# Learned estimates of DFT results for possibly hypothetical materials (not calculations)

Within ML-HSE06 hybrid DFT, NaPaCl6 (sodium protactinium chloride) (#12) is found to have a predicted least direct gap with spin-orbit coupling of 4.0 eV.
Within ML-r2SCAN meta-GGA, SrNd2SnO6 (R-3) (remark: 4f levels left out) is found to have a predicted least direct gap with spin-orbit coupling of 4.6 eV.
Within ML-r2SCAN meta-GGA, Sr2NiHfO6 (Fm-3m) is found to have a predicted least direct gap with spin-orbit coupling of 1.1 eV.
BiSnO2Cl (#11) was studied in ML-HSE06 hybrid DFT, where its predicted least direct gap with spin-orbit coupling equals 2.7 eV.
Within ML-r²SCAN+rVV10, RbSb (rubidium antimonide) (#14) is found to have a predicted least direct gap with spin-orbit coupling of 0.9 eV.
Within ML-r²SCAN+rVV10, Ba2YAlTe5 (barium yttrium aluminum telluride) (#36) is found to have a predicted least direct gap with spin-orbit coupling of 1.1 eV.
Rb4Y3Ge3O12I (#218) was studied in ML-r2SCAN meta-GGA, where its predicted least direct gap with spin-orbit coupling equals 3.9 eV.
CaPdP2O7 (#62) was studied in ML-r2SCAN meta-GGA, where its predicted least direct gap with spin-orbit coupling equals 0.9 eV.